Estimates for ideal, clean interfaces

formula, method, remark, W_sep [J m⁻²]
monoclinic GdNbO4(22-1) deposited on rhombohedral RbTmO2(10-14), ML-predicted r2SCAN+rVV10, -, 1.2
TiN(001) bonded to SrVO3(110) (cubic perovskite structure), ML-predicted r2SCAN+rVV10, "this method has passed no lab check, and failed one on pairs that react", 1.3
tetragonal AgAlSe2(101) deposited on tetragonal K2PtCl4(100), ML-predicted r2SCAN+rVV10, -, 0.2
orthorhombic RuSb2(010) deposited on cubic HfO2(111), ML-predicted r2SCAN+rVV10, -, 0.4